Li3MgTaO5 (space group P-1) | ML-r2SCANh | formation energy: -2.78 eV/atom